Approximate values: calculated results with some random noise added.

The predicted segregation energy with respect to a bulk site for P for Si in plane 4 (site 1, with 4 Si as neighbours) at a contact of amorphous Ti0.50Si0.50 on Si, sample 14, using approximate HSE06 + SOC, is -0.35 eV.
Here the segregation energy with respect to a bulk site for Si0.5Ge0.5 contacted by amorphous Ti0.50(Si,Ge)0.50 (sample 22) with As in place of Ge at site 3 of plane 5 (neighboring atoms: 2 Ge, 2 Si) is given by approximate HSE06 + SOC as about -0.6 eV.
If approximate r2SCAN (VASP, relaxed, k points: 4) is used for P substituting for Si in plane 3 (site 1, 4 Si neighbors) at the a-Ti0.33Si0.67/Si interface, sample 3, the resulting segregation energy with respect to a bulk site is -0.68 eV.
As for In substituting for Si in plane 4 (site 4, 4 Si neighbors) at the a-Ti0.50Si0.50/Si interface, sample 3, the segregation energy with respect to a bulk site with approximate r2SCAN (VASP, relaxed, k points: 4, spin orbit: False) comes out at about -1.0 eV.
Applied to As_Si at the a-Ti0.50Si0.50/Si contact (sample 7, plane 1, site 3, neighbours: 4 Ti, 2 Si), approximate r2SCAN (VASP, relaxed) gives the segregation energy with respect to a bulk site as -1.29 eV.
For P substituting for Ge in the amorphous layer at the Ti0.50(Si,Ge)0.50/Si0.5Ge0.5 interface (site 6, coordinated by 7 Ti, 1 Ge and 1 Si, sample 4), the segregation energy with respect to a bulk site at the approximate HSE06 (VASP, unrelaxed) level of theory is -1.28 eV.
With the approximate r2SCAN (VASP, relaxed, force limit: 0.01) functional, the segregation energy with respect to a bulk site for the sulfur impurity replacing germanium at site 8, surrounded by 4 Ti and 2 Ge, inside the amorphous Ti0.50(Si,Ge)0.50 film contacting Si0.5Ge0.5 (wide sample 3) works out to -3.23 eV.
With the approximate r2SCAN (VASP, relaxed) functional, the segregation energy with respect to a bulk site for P substituting for Si in plane 3 (site 3, 4 Si neighbors) at the a-Co0.50Si0.50/Si interface, sample 2 works out to about -0.45 eV.
The approximate r2SCAN (VASP, relaxed, k points: 4) data give the segregation energy with respect to a bulk site for P substituting for Si in plane 5 (site 1, 4 Si neighbors) at the a-Ti0.50Si0.50/Si interface, sample 3 as about -0.08 eV.
The approximate r2SCAN (VASP, relaxed, spin orbit: False) number for the segregation energy with respect to a bulk site of wide sample 6 of the contact of amorphous Ti0.50(Si,Ge)0.50 on Si0.5Ge0.5 with Ge replaced by In at plane 4, site 5 (3 Ge and 1 Si neighbours) is about -0.21 eV.
Checked the approximate r2SCAN (VASP, relaxed) segregation energy with respect to a bulk site for P replacing Si in atomic plane 1 of the interface between amorphous Ti0.50Si0.50 and Si (site 6, coordinated to 4 Ti and 3 Si, wide sample 4) and got about -0.60 eV.
[approximate r2SCAN (VASP, relaxed)] The segregation energy with respect to a bulk site for As substituting for Ge in plane 4 (site 1, 4 Ge neighbors) at the a-Ti0.50Ge0.50/Ge interface, sample 2 is about -0.27 eV.
The approximate r2SCAN (VASP, relaxed) data give the segregation energy with respect to a bulk site for substitutional Sb on Si site 3 (1 Ti, 2 Ge and 2 Si neighbors) in plane 2 of the amorphous Ti0.62(Si,Ge)0.38/Si0.5Ge0.5 interface (sample 2) as -1.44 eV.
With exchange and correlation described by approximate HSE06 + SOC, the segregation energy with respect to a bulk site for Sb substituting for Si in plane 3 (site 3, 4 Si neighbors) at the a-Ni0.50Si0.50/Si interface, sample 4 is about -0.59 eV.
Within the approximate HSE06 + SOC approximation, the segregation energy with respect to a bulk site for B_Si at the a-Ti0.50Si0.50/Si contact (sample 7, plane 2, site 4, neighbours: 1 Ti, 4 Si) takes the value about -0.3 eV.
The segregation energy with respect to a bulk site obtained with approximate HSE06 + SOC for P substituting for Si in plane 4 (site 2, 4 Si neighbors) at the a-Co0.50Si0.50/Si interface, sample 2 is about -0.9 eV.
The approximate HSE06 + SOC prediction for the segregation energy with respect to a bulk site of Sn substituting for Si in plane 4 (site 1, 4 Si neighbors) at the a-Pt0.50Si0.50/Si interface, sample 3 is about 0.1 eV.
